Machine-learning estimates, not calculations

We ran ML-r2SCAN+rVV10 on a film of ZnIn2Se4(100) on CdGeAs2(100) and found that its interfacial work of separation is 0.83 J m⁻². We ran ML-r2SCAN+rVV10 on a film of VIr3(111) on TiSb2(101) and found that its interfacial work of separation is 3.09 J m⁻². When a film of ZrN(100) on CdZnTe2(001) [zincblende (100)] is calculated with ML-r2SCAN+rVV10 (remark: this method failed a lab check: work of separation), the interfacial work of separation is 1.11 J m⁻². We ran ML-r2SCAN+rVV10 on Pm-3m ScPt(111) on R-3m NaErS2(10-14) (remark: this method failed a lab check: work of separation) and found that its interfacial work of separation is 1.26 J m⁻².